Machine-learning estimates, not calculations

- m-HfO2, arsenic–tin defect pair (AsHf–SnHf): surrogate HSE06 (remark: shallow levels aren't counted) transition level ε(+1/−1) measured from the VBM 3.28 eV
- c-In2O3, nitrogen–scandium defect pair (NO–ScIn): surrogate HSE06 (remark: shallow levels aren't counted) transition level ε(+2/+1) measured from the VBM 1.68 eV
- ZrHfO4 [Pc, monoclinic], bromine–lanthanum defect pair (BrO–LaHf), modeled as an ordered alloy: estimated HSE06 (remark: shallow levels aren't counted) transition level ε(0/−2) measured down from the CBM 0.54 eV
- sphalerite-type CdTe, chlorine–lithium defect pair (Cl_Te–Li_i): estimated HSE06 pair binding energy (Cl_Te⁺¹ + Li_i⁺¹ + 2 e⁻ ⇌ (Cl_Te–Li_i)⁰, energy released on pairing) 0.04 eV
- A-type La2O3, carbon–calcium defect pair (CLa–CaLa): surrogate HSE06 pair binding energy (neutral pair from neutral constituents, energy released on pairing) 4.55 eV
- α-Al2O3, magnesium–strontium defect pair (MgAl–SrAl): surrogate HSE06 pair binding energy (Mg_Al⁻¹ + Sr_Al⁰ ⇌ (Mg_Al–Sr_Al)⁻¹, energy released on pairing) 0.36 eV
- alpha-quartz SiO2, nitrogen–sodium defect pair (N_i–Na_i): estimated HSE06 (remark: shallow levels aren't counted) transition level ε(+3/+2) measured down from the CBM 7.54 eV
- Y2O3 [Ia-3, cubic], diffusion of interstitial scandium, bixbyite, singly positive: surrogate r2SCAN migration barrier 1.66 eV
- β-Ga2O3 [C2/m, monoclinic], molybdenum–titanium defect pair (MoGa–TiGa): ML-predicted HSE06 pair binding energy (Fermi level at the host's own trapped hole's level, energy released on pairing) -1 eV
- zircon-type ZrSiO4, scandium–yttrium defect pair (ScZr–YSi): estimated HSE06 pair binding energy (Sc_Zr⁰ + Y_Si⁺² ⇌ (Sc_Zr–Y_Si)⁺², energy released on pairing) 0.71 eV
- zinc-blende InP [F-43m, cubic], fluorine–scandium defect pair (FP–ScIn): estimated HSE06 pair binding energy (neutral pair from neutral constituents, energy released on pairing) 0.53 eV
- TiO2 [P42/mnm], Ba migration by the interstitial mechanism, rutile, charge +2: ML-predicted r2SCAN migration barrier 1.59 eV
- cubic BAs [F-43m], K on B's site next to O on As's site: ML-predicted HSE06 pair binding energy (K_B⁻² + O_As⁰ ⇌ (K_B–O_As)⁻², energy released on pairing) 2.62 eV
- hexagonal GaN, phosphorus–yttrium defect pair (PN–YGa): estimated HSE06 (remark: shallow levels aren't counted) transition level ε(+5/+4) measured from the VBM 0.04 eV
- diamond-cubic Ge [Fd-3m], C on Ge's site next to Sb on Ge's site: ML-estimated HSE06 pair binding energy (C_Ge⁰ + Sb_Ge⁺¹ + 2 e⁻ ⇌ (C_Ge–Sb_Ge)⁻¹, energy released on pairing) 0.13 eV
- diamond cubic Si, nitrogen–copper defect pair (N_Si–Cu_i): surrogate HSE06 pair binding energy (N_Si⁻¹ + Cu_i⁺¹ ⇌ (N_Si–Cu_i)⁰, energy released on pairing) 1.51 eV
- C [Fd-3m], Ga on C's site next to interstitial Mn: ML-predicted HSE06 pair binding energy (Ga_C⁻¹ + Mn_i⁺¹ ⇌ (Ga_C–Mn_i)⁰, energy released on pairing) 1.96 eV
- β-Si3N4 [P63/m], Ga on Si's site next to La on Si's site: ML-predicted HSE06 pair binding energy (neutral pair from neutral constituents, energy released on pairing) 0.76 eV
- GaAs [F-43m, cubic], vacancy-assisted diffusion of substitutional carbon on arsenic sites, zinc-blende, net charge 0: ML-r2SCAN migration barrier 2.45 eV
- GeO2 [P42/mnm, tetragonal], diffusion of interstitial platinum, rutile, net charge 0: ML-r2SCAN migration barrier 0.79 eV
- h-BN [P63/mmc, hexagonal], calcium–magnesium defect pair (CaB–MgB): ML-predicted HSE06 pair binding energy (Ca_B⁺¹ + Mg_B⁰ ⇌ (Ca_B–Mg_B)⁺¹, energy released on pairing) 2.01 eV
- zircon-type HfSiO4, carbon–tungsten defect pair (CHf–WSi): ML-estimated HSE06 (remark: shallow levels aren't counted) transition level ε(−4/−5) measured from the VBM 7 eV
- rock-salt MgO, hydrogen–nitrogen defect pair (H_i–N_i): surrogate HSE06 (remark: shallow levels aren't counted) transition level ε(+3/+2) measured from the VBM 0.46 eV
- zincite (ZnO), hydrogen–lithium defect pair (H_i–Li_i): ML-predicted HSE06 pair binding energy (neutral pair from neutral constituents, energy released on pairing) -0.32 eV